Estimated by a model fitted to DFT

At the estimated r2SCAN+rVV10 level, Fm-3m Co2FeSi(111) on Fddd Ag2SO4(111) (remark: this method failed a lab check: work of separation) shows a work of separation of 1.64 J/m2. According to estimated r2SCAN+rVV10, an Ir(111) coating on scheelite-structured SrMoO4(001) (remark: this method failed a lab check: a work of adhesion's change between two substrates) has a work of separation of 0.83 J/m2.